| formula | space group | functional | remark | result |
|---|---|---|---|---|
| Ba2InAsO6 | P-1 | ML-r2SCAN | - | slope of E_g versus pressure 65 meV/GPa |
| CaPd6Ga6 | P21/c | ML-r2SCAN | - | cohesive energy 4.03 eV atom⁻¹ |
| Ti5Ba4Ta4O16 | Cmmm | ML-r2SCAN+rVV10 | - | mass per unit volume 7.81 g/cc |
| Li5AsS4Br2 | Amm2, no. 38 | ML-r2SCAN | - | r2SCAN band gap without spin-orbit coupling 2.37 eV |
| C4H6O14Ni | P-1, no. 2 | ML-r2SCAN+rVV10 shifted to the HSE06 gap | - | direct contribution to the absorption coefficient at 589 nm 0.0 per μm |
| SrBa2RuZn | I4mm | ML-r2SCAN | probably metallic, and in good metals electrons carry most of the heat | κ_ph,min 0.260 W m⁻¹ K⁻¹ |
| RbNaPuCl6 | P-31c, no. 163 | ML-r2SCAN+U | - | saturation magnetization 0.152 T |
| Sc2GeTe | R-3m, no. 166 | ML-r2SCAN+rVV10 | - | Poisson's ratio ν 0.240 |
| Ti2CrB2 | P4/mbm, no. 127 | ML-r2SCAN | - | imaginary permittivity ε″ at 633 nm 21.7 |
| Nb2Ni12P7 | P-6, no. 174 | ML-r2SCAN | - | ε_2^inter(5 eV) 8.30 |
| Nb2AuGa | P4/mmm | ML-r2SCAN | - | luminous transmittance of a 10 nm thick film 24.0 % |
| FeScGaAlN4 | Pc, no. 7 | ML-r2SCAN shifted to the HSE06 gap | - | lowest photon energy with direct absorption coefficient α_dir ≥ 10 μm⁻¹ 3.49 eV |
| Ca4Sn2N | I4/mmm, no. 139 | ML-r2SCAN+rVV10 | - | ε_2^inter(5 eV) 6.83 |
| AuZn3Ga4 | Fmm2, no. 42 | ML-r2SCAN | - | ρλ along the most favorable axis 9.4 ×10⁻¹⁶ Ω m² |
| OCo6Cu5 | Cmmm, no. 65 | ML-r2SCAN | - | volume 11.0 Å3/atom |
| C11H21AuCl4As2 | Cmc21 | ML-r2SCAN+rVV10 | - | VB1–VB2 splitting 0.006 eV |